Approximate values from a learned model for materials that may not exist (not first-principles results):

compound	functional	remark	conduction band offset E<sub>c</sub>(second layer) − E<sub>c</sub>(first layer) [eV]
β-Al<sub>1.25</sub>In<sub>0.25</sub>Ga<sub>0.5</sub>O<sub>3</sub>/β-Al<sub>0.25</sub>In<sub>0.5</sub>Ga<sub>1.25</sub>O<sub>3</sub> heterojunction, coherently strained to (−201)-oriented β-Al<sub>1.25</sub>Ga<sub>0.75</sub>O<sub>3</sub>	an ML model of a dielectric-dependent hybrid+SOC	this method failed a lab check	-0.89
Na<sub>0.5</sub>Ag<sub>0.5</sub>TaO<sub>3</sub>/K<sub>0.5</sub>Na<sub>0.5</sub>SbO<sub>3</sub> heterojunction, coherently strained to (001)-oriented SrZr<sub>0.25</sub>Sn<sub>0.75</sub>O<sub>3</sub>	an ML model of a dielectric-dependent hybrid+SOC	this method failed a lab check	-2.27
LaScO<sub>3</sub>/LaGa<sub>0.75</sub>In<sub>0.25</sub>O<sub>3</sub> heterojunction, coherently strained to (001)-oriented Sr<sub>0.5</sub>Pb<sub>0.5</sub>Hf<sub>0.5</sub>Sn<sub>0.5</sub>O<sub>3</sub>	an ML model of a dielectric-dependent hybrid+SOC	this method failed a lab check	-0.97
LaGa0.75Sc0.25O3/KTaO3 on NaNbO3(001)	an ML model of a dielectric-dependent hybrid+SOC	this method failed a lab check	-2.93
β-(In<sub>0.125</sub>Ga<sub>0.875</sub>)<sub>2</sub>O<sub>3</sub>/β-(Al<sub>0.625</sub>Ga<sub>0.375</sub>)<sub>2</sub>O<sub>3</sub> heterojunction, coherently strained to (001)-oriented β-Al<sub>1.25</sub>In<sub>0.5</sub>Ga<sub>0.25</sub>O<sub>3</sub>	an ML model of a dielectric-dependent hybrid+SOC	this method failed a lab check	1.22
PbTiO<sub>3</sub>/Ba<sub>0.5</sub>Sr<sub>0.5</sub>TiO<sub>3</sub> heterojunction, coherently strained to (001)-oriented SrTiO<sub>3</sub>	an ML model of a dielectric-dependent hybrid+SOC	this method failed a lab check	0.02
Ca<sub>0.5</sub>Pb<sub>0.5</sub>Zr<sub>0.5</sub>Sn<sub>0.5</sub>O<sub>3</sub>/Ba<sub>0.5</sub>Ca<sub>0.5</sub>Zr<sub>0.25</sub>Hf<sub>0.75</sub>O<sub>3</sub> heterojunction, coherently strained to (001)-oriented Ba<sub>0.5</sub>Pb<sub>0.5</sub>SnO<sub>3</sub>	an ML model of a dielectric-dependent hybrid+SOC	this method failed a lab check	0.20
K<sub>0.5</sub>Ag<sub>0.5</sub>SbO<sub>3</sub>/CaZr<sub>0.75</sub>Ti<sub>0.25</sub>O<sub>3</sub> heterojunction, coherently strained to (001)-oriented KNbO<sub>3</sub>	an ML model of a dielectric-dependent hybrid+SOC	this method failed a lab check	3.22